At the ML-r2SCAN level, Pd₈Ta (C222₁, orthorhombic) shows an Im ε_inter at ħω = 1.5 eV of 36.7.
According to ML-r2SCAN, Zn₂Rh₄TiGe (P4/mmm, tetragonal) has an Im ε_inter at ħω = 1.5 eV of 21.1.
At the ML-r2SCAN level, Y5Sn3 (I4/mcm) shows an Im ε_inter at ħω = 1.5 eV of 18.6.
According to ML-r2SCAN, Y4Mg2Ta3Si8Pt6Au (P-4m2) has an Im ε_inter at ħω = 1.5 eV of 18.3.
At the ML-r2SCAN level, Rh₃Pd₁₂Mg₉Hf₉Cs₄ (Pmmm, orthorhombic) shows an Im ε_inter at ħω = 1.5 eV of 16.6.
According to ML-r2SCAN, LiSmSi (P-62m) has an Im ε_inter at ħω = 1.5 eV of 17.2.
According to ML-r2SCAN, Ag₃Ba₉La (C2/m, monoclinic) has an Im ε_inter at ħω = 1.5 eV of 15.9.
At the ML-r2SCAN level, GaPt₂CaGe (P3, trigonal) shows an Im ε_inter at ħω = 1.5 eV of 19.8.
At the ML-r2SCAN+rVV10 level, Li4RhH5 (I4/m) shows an Im ε_inter at ħω = 1.5 eV of 3.17.
At the ML-r2SCAN level, Mo₆CoV (P4/mmm, tetragonal) shows an Im ε_inter at ħω = 1.5 eV of 45.5.
At the ML-r2SCAN level, Pd₁₅SnNi₆Mn₂ (Pm, monoclinic) shows an Im ε_inter at ħω = 1.5 eV of 28.2.
At the ML-r2SCAN level, Ta2Co3B5 (Imm2) shows an Im ε_inter at ħω = 1.5 eV of 28.8.